Output of a DFT surrogate for possibly hypothetical materials.

ML-r²SCAN run on amorphous SiO2/HfO2 with an oxide layer of 75% Mo and 25% Ga (remark: a learned potential made the glass; this method failed a lab check; the HfO2 is largely crystalline) finished: threshold shift = -0.11 V
ML-r²SCAN run on (Zr,Te)Ox-inserted amorphous SiO2/HfO2 (inserted cations: 75% Zr, 25% Te) (remark: a learned potential made the glass; this method failed a lab check; the HfO2 is largely crystalline) finished: threshold shift = -0.31 V
ML-r²SCAN run on (Ra,Pr)Ox-inserted amorphous SiO2/HfO2 (inserted cations: 75% Ra, 25% Pr) (remark: a learned potential made the glass; this method failed a lab check; the HfO2 is largely crystalline) finished: threshold shift = -1.01 V
ML-r²SCAN run on a-SiO2/a-HfO2 interface with Bi–Sm oxide interlayer (cation ratio 50:50, total cation dose 3.6×10¹⁴ cm⁻²) (remark: a learned potential made the glass; this method failed a lab check; the HfO2 is largely crystalline) finished: threshold shift = -0.63 V
ML-r²SCAN run on amorphous SiO2/HfO2 with an oxide layer of 50% Ba and 50% Th (remark: a learned potential made the glass; this method failed a lab check; the HfO2 is largely crystalline) finished: threshold shift = -0.94 V
ML-r²SCAN run on amorphous SiO2/HfO2 with an oxide layer of 75% La and 25% Mo (remark: a learned potential made the glass; this method failed a lab check; the HfO2 is largely crystalline) finished: threshold shift = -0.52 V
ML-r²SCAN run on (La,Pa)Ox-inserted amorphous SiO2/HfO2 (inserted cations: 50% La, 50% Pa) (remark: a learned potential made the glass; this method failed a lab check; the HfO2 is largely crystalline) finished: threshold shift = -0.35 V
ML-r²SCAN run on (Sr,Dy)Ox-inserted amorphous SiO2/HfO2 (inserted cations: 75% Sr, 25% Dy) (remark: a learned potential made the glass; this method failed a lab check; the HfO2 is largely crystalline) finished: threshold shift = -1.00 V
ML-r²SCAN run on amorphous SiO2/HfO2 with an oxide layer of 75% Po and 25% Sr (remark: a learned potential made the glass; this method failed a lab check; the HfO2 is largely crystalline) finished: threshold shift = -0.94 V
ML-r²SCAN run on (Be,Ta)Ox-inserted amorphous SiO2/HfO2 (inserted cations: 50% Be, 50% Ta) (remark: a learned potential made the glass; this method failed a lab check; the HfO2 is largely crystalline) finished: threshold shift = 0.02 V
ML-r²SCAN run on amorphous SiO2/HfO2 with an oxide layer of Tb, at 10.9×10¹⁴ cations/cm² (remark: a learned potential made the glass; this method failed a lab check; the HfO2 is largely crystalline) finished: threshold shift = -0.41 V
ML-r²SCAN run on (Ho,Pm)Ox-inserted amorphous SiO2/HfO2 (inserted cations: 50% Ho, 50% Pm) (remark: a learned potential made the glass; this method failed a lab check; the HfO2 is largely crystalline) finished: threshold shift = -0.45 V
ML-r²SCAN run on amorphous SiO2/HfO2 with an oxide layer of 75% C and 25% Ga (remark: a learned potential made the glass; this method failed a lab check; the HfO2 is largely crystalline) finished: threshold shift = -0.37 V
ML-r²SCAN run on (Li,Mg)Ox-inserted amorphous SiO2/HfO2 (inserted cations: 75% Li, 25% Mg) (remark: a learned potential made the glass; this method failed a lab check; the HfO2 is largely crystalline) finished: threshold shift = -0.75 V
ML-r²SCAN run on amorphous SiO2/HfO2 with an oxide layer of 50% Tm and 50% U (remark: a learned potential made the glass; this method failed a lab check; the HfO2 is largely crystalline) finished: threshold shift = -0.11 V
ML-r²SCAN run on (Na,Ga)Ox-inserted amorphous SiO2/HfO2 (inserted cations: 75% Na, 25% Ga) (remark: a learned potential made the glass; this method failed a lab check; the HfO2 is largely crystalline) finished: threshold shift = -1.21 V
ML-r²SCAN run on a-SiO2/a-HfO2 interface with TeO_x interlayer (Te dose 10.9×10¹⁴ cm⁻²) (remark: a learned potential made the glass; this method failed a lab check; the HfO2 is largely crystalline) finished: threshold shift = -0.91 V
ML-r²SCAN run on a-SiO2/a-HfO2 interface with BiO_x interlayer (Bi dose 3.6×10¹⁴ cm⁻²) (remark: a learned potential made the glass; this method failed a lab check; the HfO2 is largely crystalline) finished: threshold shift = -0.72 V
ML-r²SCAN run on (La,U)Ox-inserted amorphous SiO2/HfO2 (inserted cations: 50% La, 50% U) (remark: a learned potential made the glass; this method failed a lab check; the HfO2 is largely crystalline) finished: threshold shift = -0.33 V
ML-r²SCAN run on (Sm,Sr)Ox-inserted amorphous SiO2/HfO2 (inserted cations: 75% Sm, 25% Sr) (remark: a learned potential made the glass; this method failed a lab check; the HfO2 is largely crystalline) finished: threshold shift = -0.71 V
ML-r²SCAN run on (Ce,Be)Ox-inserted amorphous SiO2/HfO2 (inserted cations: 75% Ce, 25% Be) (remark: a learned potential made the glass; this method failed a lab check; the HfO2 is largely crystalline) finished: threshold shift = -0.42 V
ML-r²SCAN run on (Cs,P)Ox-inserted amorphous SiO2/HfO2 (inserted cations: 50% Cs, 50% P) (remark: a learned potential made the glass; this method failed a lab check; the HfO2 is largely crystalline) finished: threshold shift = -1.28 V
ML-r²SCAN run on (La,Ce)Ox-inserted amorphous SiO2/HfO2 (inserted cations: 75% La, 25% Ce) (remark: a learned potential made the glass; this method failed a lab check; the HfO2 is largely crystalline) finished: threshold shift = -0.58 V
ML-r²SCAN run on a-SiO2/a-HfO2 interface with YO_x interlayer (Y dose 3.6×10¹⁴ cm⁻²) (remark: a learned potential made the glass; this method failed a lab check; the HfO2 is largely crystalline) finished: threshold shift = -0.39 V